Estimates for ideal, clean interfaces

Fm-3m TiN(100) on Fm-3m Ca(111); ML-estimated r2SCAN+rVV10; work per unit area to separate the interface into two free surfaces 1.1 J/m2
film of face-centered cubic Al(110) on orthorhombic LaLuO$_3$(100); ML-estimated r2SCAN+rVV10 (remark: this method failed a lab check: work of separation); work per unit area to separate the interface into two free surfaces 1.7 J/m2
Imma BaAg2(011) on Ima2 Sr2In2O5(100); ML-estimated r2SCAN+rVV10 (remark: this method failed a lab check: work of separation); work per unit area to separate the interface into two free surfaces 2.5 J/m2
film of orthorhombic Nb$_2$C(201) on orthorhombic WP$_2$(021); ML-estimated r2SCAN+rVV10; work per unit area to separate the interface into two free surfaces 4.1 J/m2
film of trigonal SiTe$_2$(01-11) on hexagonal NbN(10-11); ML-estimated r2SCAN+rVV10; work per unit area to separate the interface into two free surfaces 2.6 J/m2
film of ilmenite-type CaSnO$_3$(10-14) on cubic AgBr(110); ML-estimated r2SCAN+rVV10; work per unit area to separate the interface into two free surfaces 1 J/m2
film of hexagonal Zr$_5$Si$_3$(10-10) on orthorhombic CdP$_2$(100); ML-estimated r2SCAN+rVV10 (remark: this method failed a lab check: work of separation); work per unit area to separate the interface into two free surfaces 2.2 J/m2
film of cubic ZrRh$_3$(111) on rhombohedral MgB$_9$N(0001); ML-estimated r2SCAN+rVV10 (remark: this method failed a lab check: work of separation); work per unit area to separate the interface into two free surfaces 5.4 J/m2
film of tetragonal Sn(100) on cubic YMg(110); ML-estimated r2SCAN+rVV10; work per unit area to separate the interface into two free surfaces 2.1 J/m2
film of tetragonal BaO$_2$(001) on tetragonal CaO$_2$(001); ML-estimated r2SCAN+rVV10; work per unit area to separate the interface into two free surfaces 0.4 J/m2
film of cubic ScPt(111) on cubic RuS$_2$(100); ML-estimated r2SCAN+rVV10 (remark: this method failed a lab check: work of separation); work per unit area to separate the interface into two free surfaces 2.5 J/m2
Ti(0001) on Pd2Si(11−21) (Fe2P structure); ML-estimated r2SCAN+rVV10 (remark: this method has passed no lab check, and failed one on pairs that react); reversible work per unit area to separate the interface into two free surfaces 4.2 J/m2
film of D019 Ti$_3$Al(10-10) on hexagonal BN(0001); ML-estimated r2SCAN+rVV10 (remark: this method failed a lab check: work of separation); work per unit area to separate the interface into two free surfaces 0.7 J/m2
film of tetragonal AgGaS$_2$(101) on monoclinic Sb$_2$AsS$_2$(20-1); ML-estimated r2SCAN+rVV10; work per unit area to separate the interface into two free surfaces 0.4 J/m2
film of monoclinic Nb$_6$C$_5$(110) on rhombohedral Sb$_2$TeSe$_2$(0001); ML-estimated r2SCAN+rVV10 (remark: this method failed a lab check: work of separation); work per unit area to separate the interface into two free surfaces 1.7 J/m2
film of cubic LaNi$_2$(110) on monoclinic Ta$_6$S(001); ML-estimated r2SCAN+rVV10; work per unit area to separate the interface into two free surfaces 3.9 J/m2